crystal  functional  remark  n-type barrier height [eV]
ZnSiO3(100) [C2/c] covered by W2C(010) [Pbcn]  ML-r²SCAN+rVV10 with HSE06 band edges  this method failed a lab check  1.27
CuInO2(01-12) [R-3m] covered by TaS3(10-2) [P21/m]  ML-r²SCAN+rVV10 with HSE06 band edges  this method failed a lab check  0.83
PbZrO3(001) [Pbam] covered by ScPt3(110) [Pm-3m]  ML-r²SCAN+rVV10 with HSE06 band edges  this method failed a lab check  1.04
NaBr(100) [Fm-3m] covered by PdCu3(100) [Pm-3m], fit 2  ML-r²SCAN+rVV10 with HSE06 band edges  this method failed a lab check  1.86
Na3AgO2(001) [Ibam] covered by Sb(0001) [R-3m]  ML-r²SCAN+rVV10 with HSE06 band edges  this method failed a lab check  1.64
TlBr(110) [Pm-3m] covered by La2BiO2(101) [I4/mmm], fit 3  ML-r²SCAN+rVV10 with HSE06 band edges  this method failed a lab check  -0.36
Pm-3m MgAu(110) on Pnma RhInO3(110)  ML-r²SCAN+rVV10 with HSE06 band edges  this method failed a lab check  0.61
HfSiO4(100) [I41/amd] covered by ScGe2(010) [Cmcm]  ML-r²SCAN+rVV10 with HSE06 band edges  this method failed a lab check  1.79
I4/mmm La2BiO2(101) on P42/nmc HfO2(100)  ML-r²SCAN+rVV10 with HSE06 band edges  this method failed a lab check  1.99
C2/m TaSb2(20-1) on P42/nmc ZrO2(101)  ML-r²SCAN+rVV10 with HSE06 band edges  this method failed a lab check  1.82
InSe(0001) [P-6m2] covered by YB6(110) [Pm-3m]  ML-r²SCAN+rVV10 with HSE06 band edges  this method failed a lab check  0.02
ZrO2(001) [P42/nmc] covered by NiTe2(0001) [P-3m1]  ML-r²SCAN+rVV10 with HSE06 band edges  this method failed a lab check  1.69